Rh3Ga [Pm-3m] by ML-r²SCAN => vibrational free energy (600 K) -158 meV/atom
trigonal CaMgZnF6 [P-31c, No. 163] by ML-r²SCAN => vibrational free energy (600 K) -80 meV/atom
hexagonal iron selenide (FeSe) [P63mc, No. 186] by ML-r2SCAN+U => vibrational free energy (600 K) -169 meV/atom
orthorhombic Ca2V2Cr2GaO12 [Pmn21, No. 31] by ML-r2SCAN+U => vibrational free energy (600 K) -30 meV/atom
Na2TlAgF6 [R3] by ML-r²SCAN => vibrational free energy (600 K) -140 meV/atom
cubic Hf2Cu [Fd-3m, No. 227] by ML-r²SCAN => vibrational free energy (600 K) -209 meV/atom
monoclinic YZrFeSiB2O10 [C2/m, No. 12] by ML-r²SCAN => vibrational free energy (600 K) 10 meV/atom
rhombohedral Co3CuSb3Au2 [R-3m, No. 166] by ML-r²SCAN => vibrational free energy (600 K) -195 meV/atom
monoclinic LiCd2Be(B2O5)(BO3) [P21/c, No. 14] by ML-r²SCAN => vibrational free energy (600 K) 9 meV/atom
tetragonal LaGdZn2P2O2 [P4mm, No. 99] by ML-r²SCAN => vibrational free energy (600 K) -120 meV/atom
rhombohedral ScMg3As3 [R-3, No. 148] by ML-r2SCAN+rVV10 => vibrational free energy (600 K) -135 meV/atom
orthorhombic magnesium scandium selenide (MgSc2Se4) [Pnma, No. 62] by ML-r²SCAN => vibrational free energy (600 K) -158 meV/atom